Surrogate-model predictions for known or invented materials.

crystal; space group; functional; estimated energy gap [eV]
Ta4V6ZnC7; Fddd, No. 70; ML-DFT-r2SCAN; 0.0